Surrogate-model predictions

Formula & Method & Remark & W$_{sep}$ [J/m2] \\
\hline
Sr$_2$Ru$_3$O$_{10}$(100) (C2/m)/Os(10-10) (P6$_3$/mmc) & estimated r²SCAN+rVV10 & - & 2.12 \\
Pm-3m YPt3(100) on Im-3m Mo(100) & estimated r²SCAN+rVV10 & - & 4.96 \\
Ni$_3$Si(100) (Pm-3m)/CoGe(110) (C2/m) & estimated r²SCAN+rVV10 & - & 4.18 \\
CoGa(110) (Pm-3m)/MoS$_2$(0001) (P6$_3$/mmc) & estimated r²SCAN+rVV10 & this method failed a lab check: work of separation & 0.73 \\
Bi$_4$Se$_3$(0001) (R-3m)/MgTiO$_3$(0001) (R-3) & estimated r²SCAN+rVV10 & this method failed a lab check: work of separation & 0.4 \\
Ti$_3$Al(10-10) (P6$_3$/mmc)/Ni$_3$N(10-11) (P6$_3$22) & estimated r²SCAN+rVV10 & - & 5.15 \\
Pt(100) (Fm-3m)/Pd$_3$Sn(100) (Pm-3m) & estimated r²SCAN+rVV10 & - & 4.46 \\
Os(10-10) (P6$_3$/mmc)/AlGaN$_2$(010) (Pmc2$_1$) [wurtzite (10-10)] & estimated r²SCAN+rVV10 & this method failed a lab check: work of separation & 2.86 \\
NiAl(110) (Pm-3m)/MoSi$_2$(101) (I4/mmm) & estimated r²SCAN+rVV10 & - & 3.58 \\
Pm-3m Sc3InN(100) on Fm-3m Ag(100) & estimated r²SCAN+rVV10 & - & 2.14 \\
Cr$_3$C(001) (Pnma)/Re(0001) (P6$_3$/mmc) & estimated r²SCAN+rVV10 & - & 6.05 \\
LiTa$_3$O$_8$(110) (C2/c)/BaSnO$_3$(110) (Pm-3m) & estimated r²SCAN+rVV10 & - & 1.12 \\
WTe$_2$(001) (Pmn2$_1$)/Ru(0001) (P6$_3$/mmc) & estimated r²SCAN+rVV10 & - & 1.74 \\
P-31c Ti6O(10-10) on Pm-3m TbHg(111) & estimated r²SCAN+rVV10 & - & 3.37 \\
Pnma ZrPtGe(001) on Cmcm ZrSi(010) & estimated r²SCAN+rVV10 & - & 2.93 \\
ScSb(100) (Fm-3m)/InP(100) (F-43m) & estimated r²SCAN+rVV10 & this method failed a lab check: work of separation & 1.31 \\
TiN(001) on Ga-ended Ti2GaC(0001) (211 MAX structure) & estimated r²SCAN+rVV10 & this method has passed no lab check, and failed one on pairs that react & 1.45 \\
SrPd$_2$(110) (Fd-3m)/InSb(110) (F-43m) & estimated r²SCAN+rVV10 & this method failed a lab check: work of separation & 1.67 \\
CoSn$_2$(100) (I4/mcm)/V$_3$Sb(110) (Pm-3n) & estimated r²SCAN+rVV10 & - & 4.12 \\
Pd$_3$Sn(100) (Pm-3m)/CuInSe$_2$(101) (I-42d) & estimated r²SCAN+rVV10 & this method failed a lab check: work of separation & 1.89 \\
Ni(111) (Fm-3m)/CaCO$_3$(0001) (R-3c) & estimated r²SCAN+rVV10 & this method failed a lab check: work of separation & 0.84 \\
MoTe$_2$(001) (P2$_1$/m)/HgF$_2$(111) (Fm-3m) & estimated r²SCAN+rVV10 & this method failed a lab check: work of separation & 0.44 \\
IrGe$_4$(10-11) (P3$_1$21)/PbSe(100) (Fm-3m) & estimated r²SCAN+rVV10 & this method failed a lab check: work of separation & 0.78 \\
LaGa$_2$(0001) (P6/mmm)/Cu$_3$Al(001) (Pmmn) & estimated r²SCAN+rVV10 & - & 2.65 \\
pseudobrookite-type Ta$_3$N$_5$(110)/Al$_3$Sc(111) interface & estimated r²SCAN+rVV10 & this method failed its lab check & 1.74 \\
I41/amd LuVO4(100) on I-42m Zr3GeO8(101) & estimated r²SCAN+rVV10 & - & 1.22 \\
R-3m Bi(01-12) on I-42d ZnCN2(110) & estimated r²SCAN+rVV10 & this method failed a lab check: work of separation & 0.33 \\
CaGe$_2$O$_5$(010) (P-1)/K$_2$Se(111) (Fm-3m) & estimated r²SCAN+rVV10 & - & 0.43 \\
Fm-3m K2O(111) on Pnma MgB4(100) & estimated r²SCAN+rVV10 & - & 1.19 \\
BaAg$_5$(0001) (P6/mmm)/LaPb$_3$(100) (Pm-3m) & estimated r²SCAN+rVV10 & - & 1.42 \\
calcium hexaboride-type LaB$_6$(111)/W(110) interface & estimated r²SCAN+rVV10 & this method has passed no lab check, and failed one on pairs that react & 3.39 \\
Hf$_3$AlN(021) (Cmcm)/MgAl$_2$Se$_4$(0001) (R-3m) & estimated r²SCAN+rVV10 & this method failed a lab check: work of separation & 0.84 \\